Rough figures, taken from calculations and perturbed at random

W in Im-3m, Zr substituting W and migrating via a W vacancy, bcc | approximate r2SCAN | migration barrier (in all three dimensions): 2.17 eV
AlN in P63mc, Ru on interstitial sites [+2], wurtzite | approximate r2SCAN | long-range migration barrier (within the (0 0 1) plane): 3.6 eV
SnO in P4/nmm, migration of interstitial N, tetragonal, charge -1 | approximate r2SCAN (remark: In r2SCAN a form with the displaced host atom further from the guest, or the host further rearranged, lies up to 0.5 eV below the lowest compact form) | migration barrier (within the (0 0 1) plane): 1.36 eV
hexagonal La2O3, vanadium hopping between interstitial positions, +2 charge state, unpaired electrons: 3 | approximate r2SCAN meta-GGA (remark: The lowest form's or the saddle's largest moves, in the smaller cell and then in HSE06, add up to over 0.8 Å, so HSE06's value is less sure) | energy barrier for migration within the (0 0 1) plane: 1.45 eV
InGaAs2 in P-4m2, As-site P with an adjacent As vacancy, q = +1, ordered zinc-blende | approximate r2SCAN | diffusion barrier (within the (0 0 1) plane): 2.52 eV
Ru in P63/mmc, Ge(Ru) diffusing via V(Ru), hcp | approximate r2SCAN | migration energy (in all three dimensions): 1.76 eV
YF3, Fe atom at an interstitial site [0], orthorhombic, unpaired electrons: 2 | approximate HSE06 (remark: The lowest form's or the saddle's largest moves, in the smaller cell and then in HSE06, add up to over 0.8 Å, so HSE06's value is less sure) | energy barrier for diffusion (excluding formation) (along [0 1 0]): 0.26 eV
ZrN, Al substituting Zr and migrating via a Zr vacancy, rock-salt | approximate r2SCAN (remark: The lowest form has the vacancy as far from the guest as the definition allows, so they may repel, and be kept together only by the definition) | kinetic barrier to long-range diffusion (in all three dimensions): 4.02 eV
Sc2O3, Ca interstitial in charge state +2, bixbyite | approximate r2SCAN | rate-limiting migration barrier (in all three dimensions): 1.96 eV
TiN, Zn_Ti bound to a nearest-neighbour Ti vacancy, rock-salt | approximate r2SCAN | migration enthalpy (in all three dimensions): 3.75 eV
MgO in Fm-3m, Cd migration by the vacancy mechanism, rock-salt, on Mg's site, paired with a vacancy of Mg, charge -2 | approximate r2SCAN | migration barrier (in all three dimensions): 2.65 eV
Si2N2O in Cmc21, interstitial Cu diffusion, orthorhombic, charge 0, unpaired electrons: 1 | approximate HSE06 | migration barrier (along [0 0 1]): 0.35 eV
fluorite CaF2, +2 state of Mo atom at an interstitial site | approximate HSE06 (remark: r2SCAN's barrier changed by -0.50 eV from the smaller supercell to the larger, so it may not be converged in the cell's size; The program warned of excitonic_instability at the lowest form or on the highest hop, so an electronic state may not be the lowest; At the highest saddle the closed shell isn't the lowest electronic state; If the spin changes on the way, to 2 unpaired electrons, the barrier in r2SCAN in the smaller cell could be as low as 3.77 eV; If the spin changes on the way, to 4 unpaired electrons, the barrier in r2SCAN could be as low as 2.74 eV; If the spin changes on the way, to 4 unpaired electrons, the barrier in HSE06 could be as low as 2.74 eV) | activation energy for migration (in all three dimensions): 4.02 eV
GaSb in F-43m, interstitially diffusing Cr in charge state +1, zinc-blende, unpaired electrons: 5 | approximate r2SCAN | activation energy for migration (in all three dimensions): 0.59 eV
Ga2O3, Sn(i) in the +2 charge state, β-phase | approximate r2SCAN | rate-limiting migration barrier (along [0 1 0]): 0.74 eV
C in Fd-3m, C-site As with an adjacent C vacancy carrying total charge -1, diamond-cubic | approximate r2SCAN (remark: r2SCAN's barrier changed by -0.77 eV from the smaller supercell to the larger, so it may not be converged in the cell's size) | migration barrier (in all three dimensions): 8.69 eV